These calculated values have been blurred a little, so none is exact

zinc-blende InP (F-43m), complex of substitutional Be on the In sublattice and P replacing an In atom; approximate HSE06; binding energy for E_F pinned at the conduction band's bottom: -0.09 eV
sinoite (Si2N2O), Al_Si substitutional defect in the first coordination shell of one F atom in place of a host O atom; approximate HSE06; binding energy (Fermi level at the valence band's top): 0.66 eV
zinc-blende GaAs, As on Ga's site next to Mg on Ga's site; approximate HSE06; pair binding energy at total charge -1: 0.16 eV
monoclinic HfO2, nearest-neighbor pair of an extra, interstitial nitrogen atom and tantalum substituting for hafnium; approximate HSE06 (remark: Ta_Hf–N_i can rearrange into a lower defect; N_i(-3) can rearrange into a lower defect; the host may rearrange around N_i(-3); N_i can rearrange into a lower defect); complex binding energy, Ta_Hf(0) + N_i(-3) → Ta_Hf–N_i(-3): 0.53 eV
crystalline InGaZnO4, with Ga and Zn ordered in rows, complex of a F interstitial and interstitial H; approximate HSE06 (remark: F_i can rearrange into a lower defect); binding energy, neutral complex from neutral partners: 2.96 eV
antiferrodistortive SrTiO3, extra H atom between lattice sites and substitutional La on the Sr site on neighbouring sites; approximate HSE06 (remark: sensitive to the host's soft mode; the perfect host can distort, which the reference lacks); binding energy (positive if they attract) (Fermi level at mid-gap): -0.04 eV
monoclinic ZrO2 (P21/c), Mg substituting for Zr and Mg at a site normally held by Zr side by side; approximate HSE06 (remark: the host may rearrange around Mg_Zr–Mg_Zr(0)); charge-conserving binding energy for Mg_Zr(0) + Mg_Zr(0) → Mg_Zr–Mg_Zr(0): 1.21 eV
wurtzite GaN, Si-on-Ga substitution in the first coordination shell of substitutional Sc on the Ga site; approximate HSE06; Fermi-level-dependent binding energy at mid-gap: 0.04 eV
theta-Al2O3 (C2/m), F_O-N_O pair; approximate HSE06; pair binding energy (F_O(-1) + N_O(-1) → F_O–N_O(-2)): 0.23 eV
bixbyite In2O3 (Ia-3), substitutional Mo on the In sublattice next to interstitial F; approximate HSE06 (remark: F_i can rearrange into a lower defect); energy lowering upon pairing, Mo_In(+1) + F_i(-1) → Mo_In–F_i(0): 0.86 eV
diamond cubic Si (Fd-3m), 1NN complex of interstitial C with substitutional Te on the Si site; approximate HSE06 (remark: the host may rearrange around Te_Si–C_i(0)); neutral binding energy: 1.72 eV
cubic BN, C-on-N substitution with substitutional C on the B site as its nearest neighbour; approximate HSE06; equilibrium binding energy at the valence band's top: 0.6 eV
cubic Y2O3, nearest-neighbor pair of silicon in place of one yttrium atom and nitrogen replacing an oxygen atom; approximate HSE06; binding energy associated with N_O(0) + Si_Y(+1) → N_O–Si_Y(+1): 1.26 eV
β-Ga2O3, complex of Ti on the Ga sublattice and an extra O atom between lattice sites at nearest-neighbour separation; approximate HSE06; energy gain upon Ti_Ga(+1) + O_i(-2) → Ti_Ga–O_i(-1): 1.51 eV
zinc-blende ZnS (F-43m), single Na atom replacing Zn immediately neighbouring an empty Zn lattice site; approximate HSE06 (remark: Na_Zn–v_Zn can rearrange into a lower defect); binding energy (positive if they attract) (Fermi level at the conduction band's bottom): -0.51 eV
HfZrO4 (Pc), Sr_Hf-Sr_Hf complex, an ordered alloy; approximate HSE06 (remark: the host may rearrange around Sr_Hf–Sr_Hf(0)); binding energy (positive if they attract) (between neutral defects): 0.64 eV